Learned estimates of DFT results for real and hypothetical materials (not first-principles results).

With ML-DFT-r2SCAN, we obtain for amorphous Si95Sr5 oxynitride with 18% N (remark: a learned potential made the glass) a predicted band gap (tail states included) of 3.75 eV.
Calculations on triclinic ordered FeTe₀.₅Se₀.₅ [P1] with ML-r2SCAN+rVV10 yield an average lattice thermal conductivity κ_L at 300 K without isotope scattering (Boltzmann transport equation, r2SCAN) of 2.45 W m⁻¹ K⁻¹.
Calculations on Ag(111) on ZnWO4(010) (wolframite structure) with ML-r2SCAN+rVV10 with HSE06 band edges yield a barrier height Φ_Bn of 0.68 eV.
With ML-DFT-HSE06, we obtain for In4SnS7 [Pc] a predicted band gap of 2.60 eV.
With ML-DFT-r2SCAN, we obtain for a (01-18) slab of rhombohedral V₄Fe₂Te₆Ir₁₁Rh₃ [R-3m] a work function of 4.52 eV.
With ML-DFT-r2SCAN, we obtain for orthorhombic Y₆TlPbAu₉C₃O₁₂ [Amm2] a bulk elastic modulus of 96 GPa.
With ML-DFT-r2SCAN, we obtain for trigonal As₂O₂S [P-3m1] a low-frequency dielectric constant of 15.3.
With ML-r2SCAN+rVV10 with HSE06 band edges, we obtain for molybdenum (110) on top of baryte-structured barium sulfate (001) a barrier height Φ_Bn of 3.39 eV.
Calculations on orthorhombic CaLaAl₂ [Amm2] with ML-DFT-r2SCAN yield a plasma frequency of 2.39 eV.
With ML-DFT-r2SCAN, we obtain for monoclinic MgIn₃Pd₂Au₂ [P2₁/c] an intrinsic resistivity at 300 K of 10.9 micro-ohm cm.
With ML-DFT-r2SCAN, we obtain for glassy (TiO₂)₀.₈₇₂(Ta₂O₅)₀.₀₆₄(PbO)₀.₀₆₄ (remark: a learned potential made the glass) an ε(0) of 30.6.
With ML-r2SCAN+rVV10 with HSE06 band edges, we obtain for P63mc CdSe(11-20) on R-3m KTbS2(0001) (remark: 4f levels left out) an E_v(CdSe) - E_v(KTbS₂) of -1.70 eV.
With ML-DFT-r2SCAN, we obtain for the (010) surface of ScZr3N [P21/c] an energy of hydrogen adsorption with the regularized-restored SCAN (r²SCAN) functional of -1.23 eV.
With ML-DFT-r2SCAN, we obtain for amorphous Ge<sub>0.63</sub>Ga<sub>0.19</sub>Ca<sub>0.13</sub>Bi<sub>0.05</sub>O<sub>1.75</sub> (remark: a learned potential made the glass) an ε(0) of 9.0.
Calculations on Mg3AsN [Ibca] with ML-DFT-HSE06 yield a predicted band gap of 2.01 eV.
With ML-DFT-r2SCAN, we obtain for tetragonal Np₃InNi₂ [P4/mmm] a bulk elastic modulus of 78 GPa.